Predictions of a model fitted to DFT for materials that may not exist (not simulated directly).

Ag41Se59 glass by ML-r2SCAN+rVV10 (remark: a learned potential made the glass) → ⟨CN⟩ 5
amorphous Co70Hf24B6 by ML-r²SCAN (remark: a learned potential made the glass) → ⟨CN⟩ 12
Si22Se47Bi31 glass by ML-r2SCAN+rVV10 (remark: a learned potential made the glass) → ⟨CN⟩ 3
amorphous C45Si39H16 at 2.513 g/cm³ by ML-r2SCAN+rVV10 (remark: a learned potential made the glass; the potential biases the coordination) → ⟨CN⟩ 4
Ge53Se29S18 glass by ML-r2SCAN+rVV10 (remark: a learned potential made the glass) → ⟨CN⟩ 3
Co75P17Sb8 glass by ML-r²SCAN (remark: a learned potential made the glass) → ⟨CN⟩ 12
As18Ge25Se57 glass by ML-r2SCAN+rVV10 (remark: a learned potential made the glass) → ⟨CN⟩ 3
Ca68Mg25Ta7 glass by ML-r²SCAN (remark: a learned potential made the glass) → ⟨CN⟩ 12
Fe92P8 glass by ML-r²SCAN (remark: a learned potential made the glass) → ⟨CN⟩ 13
amorphous As41Te27Se32 by ML-r2SCAN+rVV10 (remark: a learned potential made the glass) → ⟨CN⟩ 2
amorphous Ga65N35 at 2.115 g/cm³ by ML-r2SCAN+rVV10 (remark: a learned potential made the glass; the potential biases the coordination) → ⟨CN⟩ 4
amorphous In28Te72 by ML-r2SCAN+rVV10 (remark: a learned potential made the glass) → ⟨CN⟩ 3
Ge33S31B20Se16 glass by ML-r2SCAN+rVV10 (remark: a learned potential made the glass) → ⟨CN⟩ 3
amorphous N46B25Ca20Fe9 by ML-r²SCAN (remark: a learned potential made the glass) → ⟨CN⟩ 8
amorphous Si21Se66S13 by ML-r2SCAN+rVV10 (remark: a learned potential made the glass) → ⟨CN⟩ 2
Ge26Si30Se11Te33 glass by ML-r2SCAN+rVV10 (remark: a learned potential made the glass) → ⟨CN⟩ 3